MgAu4Ge2 (Cmmm), (110) surface | ML-r2SCAN | direction-averaged surface stress (tensile positive): 0.99 N/m
BrLaPo (P2_1/c), (100) slab | ML-r2SCAN+rVV10 | direction-averaged surface stress (tensile positive): 0.36 N/m
Mg7B10O2 (R-3m), (11-20) surface | ML-r2SCAN | direction-averaged surface stress (tensile positive): 0.69 N/m
Ga2LaPSb (P4/nmm), (101) slab | ML-r2SCAN | direction-averaged surface stress (tensile positive): 0.98 N/m
cobalt mononitride (Pnma), (011) slab | ML-r2SCAN | direction-averaged surface stress (tensile positive): 1.31 N/m
Ni3O9Si2Zr (R-3), (0001) slab | ML-r2SCAN+U | direction-averaged surface stress (tensile positive): -1.14 N/m
Lu12O20Y (I23), (100) slab | ML-r2SCAN | direction-averaged surface stress (tensile positive): 0.18 N/m
AlPSr (P4/nmm), (100) slab | ML-r2SCAN+rVV10 | direction-averaged surface stress (tensile positive): 0.48 N/m
Ge3Nb7 (C2/m), (20-1) slab | ML-r2SCAN | direction-averaged surface stress (tensile positive): 2.19 N/m
Sc3Se4 (C2/m), (20-1) slab | ML-r2SCAN | direction-averaged surface stress (tensile positive): 0.75 N/m
Ga2NiSe4 (P-42m), (001) slab | ML-r2SCAN | direction-averaged surface stress (tensile positive): 0.24 N/m
Ag2Si2Y (I4/mmm), (105) slab | ML-r2SCAN | direction-averaged surface stress (tensile positive): 0.86 N/m
MoO6SnTc (P4_2nm), (100) slab | ML-r2SCAN | direction-averaged surface stress (tensile positive): 0.74 N/m
S8SiV4 (F-43m), (100) slab | ML-r2SCAN | direction-averaged surface stress (tensile positive): 1.30 N/m
BaIn4Mn7Pd28 (I4/m), (110) slab | ML-r2SCAN | direction-averaged surface stress (tensile positive): 1.35 N/m
GaNb3 (Pm-3n), (210) slab | ML-r2SCAN | direction-averaged surface stress (tensile positive): 2.03 N/m
Be2MgSe3 (Cmc2_1), (010) slab | ML-r2SCAN+rVV10 | direction-averaged surface stress (tensile positive): 0.11 N/m
Cu3Ga2NbPd10 (P2/m), (010) slab | ML-r2SCAN | direction-averaged surface stress (tensile positive): 1.77 N/m
BaCdMg (P2_13), (100) slab | ML-r2SCAN | direction-averaged surface stress (tensile positive): 0.21 N/m
Co4Sc3Ta (P4/mmm), (103) slab | ML-r2SCAN | direction-averaged surface stress (tensile positive): 1.67 N/m
AlF5Li2 (P4/mmm), (100) slab | ML-r2SCAN | direction-averaged surface stress (tensile positive): 0.37 N/m
B2NiRh5Sr2 (P4/mbm), (100) slab | ML-r2SCAN | direction-averaged surface stress (tensile positive): 1.47 N/m
LiN7P4 (Pmn2_1), (110) slab | ML-r2SCAN | direction-averaged surface stress (tensile positive): -0.42 N/m
SeSr3 (Cmcm), (110) slab | ML-r2SCAN | direction-averaged surface stress (tensile positive): 0.20 N/m